{"formula": "Li2TlPS4", "sg": "P1", "xc": "ML-DFT (r2SCAN)", "mean electron mass [m_e]": 0.76}
{"formula": "Lu3Bi5O12", "sg": "P212121", "xc": "ML-DFT (r2SCAN)", "mean electron mass [m_e]": 1.73}
{"formula": "TeAsSe", "sg": "C2/m", "xc": "ML-r2SCAN+rVV10", "mean electron mass [m_e]": 0.201}
{"formula": "KUCrSbI2O11", "sg": "P-1", "xc": "ML-r2SCAN+U", "mean electron mass [m_e]": 19.6}
{"formula": "Ca3Y12Co2S32", "sg": "I4/m", "xc": "ML-DFT (r2SCAN)", "mean electron mass [m_e]": 2.12}
{"formula": "Rb2SnTe4", "sg": "P21/m", "xc": "ML-r2SCAN+rVV10", "mean electron mass [m_e]": 0.50}
{"formula": "KLiPuS3", "sg": "Cmcm", "xc": "ML-DFT (r2SCAN)", "mean electron mass [m_e]": 7.6}
{"formula": "Ba12I3Br2N6Cl", "sg": "P21212", "xc": "ML-r2SCAN+rVV10", "mean electron mass [m_e]": 0.73}
{"formula": "Ra(BH4)2", "sg": "Pbcn", "xc": "ML-DFT (r2SCAN)", "mean electron mass [m_e]": 0.80}
{"formula": "FeGaCl5", "sg": "C2/c", "xc": "ML-r2SCAN+U+rVV10", "mean electron mass [m_e]": 12.9}
{"formula": "Ca2PN3", "sg": "Cmcm", "xc": "ML-DFT (r2SCAN)", "mean electron mass [m_e]": 0.60}
{"formula": "H30PdC27S2O9", "sg": "R-3", "xc": "ML-r2SCAN+rVV10", "mean electron mass [m_e]": 15.8}
{"formula": "BeCdPb6S8", "sg": "C2", "xc": "ML-r2SCAN+rVV10", "mean electron mass [m_e]": 0.38}
{"formula": "C34H26Co2N8O10", "sg": "P-1", "xc": "ML-r2SCAN+rVV10", "mean electron mass [m_e]": 7.1}
{"formula": "C21H15SbO6", "sg": "R3", "xc": "ML-r2SCAN+rVV10", "mean electron mass [m_e]": 6.6}
{"formula": "thallium tetrathiophosphate", "sg": "P-43n", "xc": "ML-DFT (r2SCAN)", "mean electron mass [m_e]": 0.79}